Machine-learning estimates, not calculations

We ran ML-estimated HSE06 on the nearest-neighbour pair of In on the Si sublattice and an interstitial Mn atom in diamond cubic Si (remark: shallow levels aren't counted) and found that its (+1/0) level measured from the valence band maximum is 0.84 eV.
We ran ML-estimated HSE06 on a single Sn atom replacing La adjacent to one N atom in an interstitial position in A-type La2O3 (remark: shallow levels aren't counted) and found that its transition level above valence band (0/-2) is 3.79 eV.
We ran ML-HSE06 on Mg on Zn's site next to interstitial N in crystalline InGaZnO4, with Ga and Zn ordered in rows and found that its binding energy of the complex formed via Mg_Zn(0) + N_i(+3) → Mg_Zn–N_i(+3) is 0 eV.
We ran estimated HSE06 on a complex of La on the Zr sublattice and one Zr atom in an interstitial position at nearest-neighbour separation in HfZrO4 in Pc (an ordered alloy) (remark: shallow levels aren't counted) and found that its location of ε(-3/-4) above the valence band edge is 5.58 eV.
When a complex of boron on the carbon site and an extra, interstitial iron atom in diamond is calculated with ML-estimated HSE06 (remark: shallow levels aren't counted), the transition level above valence band (+1/0) is 2.05 eV.
We ran ML-HSE06 on a nearest-neighbor pair of a Cr_i interstitial and interstitial C in β-Ga2O3 and found that its binding energy, neutral complex from neutral partners is 1.09 eV.
We ran ML-predicted HSE06 on the C_O substitutional defect with substitutional Na on the Hf site as its nearest neighbour in monoclinic HfO2 (remark: shallow levels aren't counted) and found that its thermodynamic charge transition level (-3/-5) from the valence band is 4.23 eV.
We ran ML-estimated HSE06 on interstitial Be next to interstitial Be in wurtzite GaN in P63mc (remark: shallow levels aren't counted) and found that its transition level above valence band (+4/+2) is 2.53 eV.
We ran ML-r2SCAN on Li_Al–V_Al pair, q = -5 in Al2O3 (corundum) and found that its migration enthalpy is 2.19 eV.
We ran surrogate HSE06 on P substituting for O paired with one Zr atom in place of a host Ge atom at nearest-neighbour distance in rutile GeO2 (remark: shallow levels aren't counted) and found that its thermodynamic +1/0 level above the valence band is 1.67 eV.
We ran surrogate r2SCAN on the Re interstitial with charge 0 in Ge in Fd-3m (diamond-cubic) and found that its migration energy is 0.9 eV.
We ran estimated HSE06 on F on As's site next to S on As's site in zinc-blende GaAs and found that its pair binding energy (F_As(-2) + S_As(+1) → F_As–S_As(-1)) is 1.06 eV.
When Si at a N site beside Ca at an Al site in wurtzite AlN is calculated with ML-estimated HSE06 (remark: shallow levels aren't counted), the transition level above valence band (-1/-2) is 3.47 eV.
We ran ML-predicted HSE06 on a nearest-neighbor pair of interstitial Li and Be replacing a Si atom in Si2N2O in Cmc21 (remark: shallow levels aren't counted) and found that its E(+1/0) − E_VBM is 0.14 eV.
When a nearest-neighbor pair of an extra, interstitial potassium atom and an O_Si substitution in 3C-SiC is calculated with surrogate HSE06, the binding energy (positive if they attract) (O_Si(+1) + K_i(+1) → O_Si–K_i(+2)) is 0.42 eV.
When Sc occupying one B site and substitutional Y on the B site on neighbouring sites in h-BN in P63/mmc is calculated with ML-predicted HSE06 (remark: shallow levels aren't counted), the +1/0 thermodynamic level below the CBM is 4.25 eV.
When the Hf-on-Ga substitution next to C at a site normally held by P in zinc-blende GaP is calculated with ML-HSE06, the binding energy at E_F = the conduction band's bottom is 0.58 eV.
When a complex of a C atom occupying a Si site and a Cl atom at an interstitial site in HfSiO4 in I41/amd is calculated with ML-estimated HSE06, the reaction energy gain for C_Si(0) + Cl_i(+1) → C_Si–Cl_i(+1) is 1.68 eV.
We ran estimated HSE06 on a complex of P occupying one In site and F substituting for P at nearest-neighbour separation in zinc-blende InP and found that its equilibrium binding energy at mid-gap is 1.12 eV.
When a nearest-neighbor pair of a chromium atom at an interstitial site and substitutional silicon on the oxygen sublattice in anatase TiO2 is calculated with ML-HSE06, the fixed-charge binding energy (q = +8) is -0.8 eV.
We ran surrogate HSE06 on a single Ga atom replacing Zr immediately neighbouring the C_i defect in monoclinic ZrO2 in P21/c and found that its reaction energy gain for Ga_Zr(-1) + C_i(+4) → Ga_Zr–C_i(+3) is 2.11 eV.
When the 1NN complex of Y substituting for Zn with a vacancy on the O sublattice in wurtzite ZnO is calculated with ML-estimated HSE06 (remark: shallow levels aren't counted), the ε(+3/+1) above the valence band maximum is 1.13 eV.
When the nearest-neighbour pair of the Re_Sn substitutional defect and one Ti atom in place of a host Sn atom in rutile SnO2 is calculated with surrogate HSE06, the complex binding energy with E_F at the valence band's top is -0.02 eV.
We ran surrogate HSE06 on W occupying one Al site immediately neighbouring a vacancy left by a missing O atom in rhombohedral LaAlO3 and found that its charge-neutral pair binding energy is 1.15 eV.